InPdSb2 (P4/nmm, no. 129), neutral indium-site vacancy (V(In)), In-rich chemical potentials / ML-r2SCAN+rVV10 / change of net moment: 0.00 μB
AlF3 (Pnma, no. 62), fluorine self-interstitial (F(i)) / ML-r2SCAN with HSE06 band edges (remark: further charges may be stable) / transition level below conduction band (+1/0): 8.54 eV
CaTeSe3 (Pnma) / ML-r2SCAN + spin-orbit coupling / r2SCAN gap with the coupling: 0.96 eV
OsSeF5 (Pna21) / ML-r2SCAN+rVV10 / distance to the next valence band of its spin: 0.001 eV